Machine-learning estimates, not calculations

ML-predicted r2SCAN run on SiC (F-43m), 0 state of Sn_Si bound to a nearest-neighbour Si vacancy, 3C finished: migration barrier = 5.53 eV
surrogate HSE06 run on β-Si3N4, La on the Si sublattice as a nearest neighbour of Be at an interstitial site finished: binding energy when E_F lies at the valence band's top = 0.61 eV
estimated HSE06 run on silicon, S_Si substitution paired with a Co interstitial (remark: shallow levels aren't counted) finished: location of ε(+1/0) above the valence band edge = 1.01 eV
estimated HSE06 run on β-Ga2O3, H_i-K_i complex finished: binding energy (positive if they attract) (H_i(+1) + K_i(+1) → H_i–K_i(+2)) = -0.21 eV
surrogate HSE06 run on monoclinic HfO2, C_i-Cu_i pair finished: binding energy (positive if they attract) (C_i(+4) + Cu_i(+1) → C_i–Cu_i(+5)) = -0.34 eV
ML-predicted r2SCAN run on TiO2 (I41/amd), Fe atom at an interstitial site, q = +2, anatase finished: kinetic barrier to long-range diffusion = 0.8 eV
ML-estimated HSE06 run on diamond, O at a C site paired with a Zn atom occupying a C site (remark: shallow levels aren't counted) finished: E(0/-1) − E_VBM = 2.16 eV
ML-predicted HSE06 run on bulk 2H-MoS2, 1NN complex of a single Sc atom replacing Mo with one Co atom in an interstitial position finished: binding energy (Fermi level at the valence band's top) = 0.71 eV